Values estimated by a neural network

* MgSi6ZrO16 in R-3m: ML-DFT (r2SCAN) (remark: without LO-TO splitting) highest Γ-point phonon frequency 1242 cm⁻¹
* CuAsO3F in P-1: ML-DFT (r2SCAN) (remark: without LO-TO splitting) highest Γ-point phonon frequency 902 cm⁻¹